Approximate values from a learned model.

pirquitasite (silver zinc tin sulfide) (I$\bar{4}$, No. 82), Ni$_{\mathrm{Sn}}$
functional: ML-r2SCAN with HSE06 band edges
remark: further charges may be stable
charge-state transition level (0/-) referenced to the VBM: 0.75 eV

hexagonal N$_2$SZr$_2$ (P6$_3$/mmc, No. 194), S$_{\mathrm{N}}$, growth conditions giving the lowest defect formation energy
functional: ML-r2SCAN with HSE06 band edges
remark: further charges may be stable
formation energy (E$_F$ = E$_g$/2): 1.44 eV